Estimates from a network trained on simulations for real and hypothetical materials (not calculations)

* Ba3OS2 (P-3m1): ML-r²SCAN hole mass 1.32 m_e
* amorphous Zr0.42B0.35Ta0.23: ML-r²SCAN (remark: a learned potential made the glass; the modulus is about 15% above a fully relaxed glass's) Young's modulus 150 GPa